Predictions of a model fitted to DFT for real and hypothetical materials (not calculations)

| crystal | symmetry | functional | remark | result |
|---|---|---|---|---|
| two-layer TaTe3 slab | - | ML-r2SCAN+rVV10 | this method failed a lab check | reversible work of separation per unit interface area 0.404 J/m2 |
| Zn3As2S6 | I-43m | ML-r2SCAN+rVV10 | - | average linear thermal expansivity at T = 300 K 7.9 ppm/K |